Estimates, from a fitted model

Columns: ML-estimated atomic volume [Å³ per atom]; ML-estimated θ_D [kelvin]
KSiSN₄H 15.22 337
HfAlOs2 15.24 344
CaZr₂In₂N₂O₅ 12.82 481
La₃TiN₅ 15.35 400
Gd₂SeI₂ 32.0 151
Yb₀.₁Tb₁.₉Ni₃B₆ 10.73 549
Tb₃S₄O₁₂F 14.76 339
TmGa₀.₀₅Fe₀.₉₅Ge₂O₇ 12.10 463